# ML estimates for real and hypothetical materials

[ML-DFT (r2SCAN)] MnRhPt (Pmm2): compression modulus = 201 GPa
[ML-DFT (r2SCAN)] TiCuGa(11-24) surface (P6_3/mmc): Ead of F using r²SCAN = -2.0 eV